Surrogate-model predictions for possibly hypothetical materials:

According to ML-r2SCAN+rVV10, RbTlMgCl6 (P312, #149) has an electron effective mass m_e* along the c direction of 1.48 m_e.